ML-r²SCAN+rVV10 gives IrGe(101) (Pnma) on AlAs(111)A (F-43m) (remark: this method failed a lab check) an interfacial work of separation of 2.04 J m⁻².

ML-r²SCAN with HSE06 band edges gives the PtSb/O-terminated diamond(100) metal-semiconductor junction (remark: this method failed a lab check) a Schottky barrier to the conduction band of 2.76 eV.